{"compound": "Ga1 H1 Mg1 Si1", "space_group": "R3m", "method": "ML-HSE06+D3", "estimated Eg (direct) [eV]": 2.09}
{"compound": "Cl3 H12 N5 O1 Os1", "space_group": "I4mm", "method": "ML-HSE06", "estimated Eg (direct) [eV]": 3.72}
{"compound": "Br1 Ho1 O1", "space_group": "Pmmn", "method": "ML-HSE06+D3", "remark": "4f levels left out", "estimated Eg (direct) [eV]": 5.73}
{"compound": "K2 Si3", "space_group": "Fddd", "method": "ML-HSE06", "estimated Eg (direct) [eV]": 1.61}
{"compound": "In2 S9 Sc4", "space_group": "C2/m", "method": "ML-r²SCAN", "estimated Eg (direct) [eV]": 1.56}
{"compound": "Ca1 F7 Tl1 Zr1", "space_group": "Cmcm", "method": "ML-r²SCAN", "estimated Eg (direct) [eV]": 5.88}
{"compound": "In3MoO7", "space_group": "P1", "method": "ML-r2SCAN+U", "estimated Eg (direct) [eV]": 1.40}
{"compound": "Cs3 Mn1 O4", "space_group": "Pnma", "method": "ML-HSE06", "estimated Eg (direct) [eV]": 3.68}
{"compound": "C4 Cs2 Fe1 P4", "space_group": "Fmm2", "method": "ML-r²SCAN", "estimated Eg (direct) [eV]": 1.99}
{"compound": "As4 Ca4 Cs1 Y1", "space_group": "P21/c", "method": "ML-r²SCAN", "estimated Eg (direct) [eV]": 1.78}
{"compound": "SbHg2F5", "space_group": "P-1", "method": "ML-HSE06", "estimated Eg (direct) [eV]": 1.78}
{"compound": "C4H16ZnCl2N8O4", "space_group": "P21/c", "method": "ML-r2SCAN+rVV10", "estimated Eg (direct) [eV]": 5.44}